Read every value below as a machine-learned estimate of what the stated method would give, not as a calculation or measurement. Some random noise has been added.

The pair binding energy (positive = bound) for neutral defects that estimated DFT-HSE06 assigns to the vacancy–Li complex (Vac_In–Li_In) in CuAu-type As2GaIn (ordered mixed crystal) is 0.65 eV.
System: an adsorbed cobalt atom immediately neighbouring oxygen substituting for Se in monolayer MoSe₂; functional: estimated DFT-HSE06; neutral complex binding energy: about 0.9 eV.
The estimated DFT-r2SCAN prediction for the dopant segregation energy of tin substituting for Si at the buried interface of HfMo₂-covered Si (100) (remark: an idealized interface) is -0.3 eV.
The estimated DFT-r2SCAN data give the segregation energy for interstitial fluorine at the plane of contact between Pd and Ge (100) (remark: an idealized interface) as about -1.2 eV.
Density functional theory with estimated DFT-HSE06 puts the binding energy E_b (neutral pair from neutral constituents, energy released on pairing) for the C interstitial next to the Nb interstitial in Si at 1.6 eV.
Our estimated DFT-HSE06 estimate of the complex binding energy for neutral pair from neutral constituents (isolated defects minus complex) for the C_Ge–V_Si center in zinc-blende SiGe (compositionally ordered alloy) is 0.3 eV.
Estimated r2SCAN+rVV10 | W (110) deposited over chromium at a coverage of 0.83 ML on Si-terminated Ti₃SiC₂ (0001) (312 MAX structure) (remark: this method has passed no lab check, and failed one on pairs that react) | work of separation | 5.1 J m-2
If you need the binding energy (positive if they attract) (between neutral defects) for the beryllium–vacancy pair (Va_Ge–Be_Ge) in α-germanium, estimated DFT-HSE06 gives 0.6 eV.
Q: What is the estimated DFT-HSE06 association energy for neutral defects (positive = bound) for Mg on Ge's site next to interstitial Ta in diamond-cubic Ge (Fd-3m)? A: 1.94 eV.
The estimated DFT-HSE06 data give the total association energy (energy released when the vacancy and all dopants come together, all species neutral) for the CP2V complex in diamond cubic Si (Fd-3m) as 3.3 eV.
Result for the Se–Cl complex (Se<sub>Si</sub>–Cl<sub>i</sub>) in silicon-I, estimated DFT-HSE06 level, E<sub>bind</sub> (energy cost of separating the pair) for neutral defects: about 1.1 eV.
Going by estimated DFT-r2SCAN, the bulk-to-interface transfer energy (dopant energy at the best interface site minus that in the semiconductor) for indium on the Ge sublattice at the PtGe₂/Ge (100) interface (remark: an idealized interface) should be -1.6 eV.
Question: For a single boron interstitial at the junction of Hf₃Si₂ (U3Si2 type) and Si (111) (remark: an idealized interface), what is the bulk-to-interface segregation energy in estimated DFT-r2SCAN? Answer: -3.4 eV.
The estimated DFT-r2SCAN data give the segregation energy (energy change on moving the dopant from inside the semiconductor to its most stable interface site) for the niobium interstitial at the boundary between Ge (110) and a film of RhSi (FeSi type) (remark: an idealized interface) as -3.67 eV.
If you need the association energy (positive means attraction) for neutral defects for Be on Si's site next to interstitial N in diamond cubic Si (Fd-3m), estimated DFT-HSE06 gives 2.1 eV.
We consider a substitutional nitrogen atom at the buried interface of Cr-covered Si (111) (remark: an idealized interface), for which the estimated DFT-r2SCAN segregation energy (dopant energy at the best interface site minus that inside the semiconductor) is -1.8 eV.
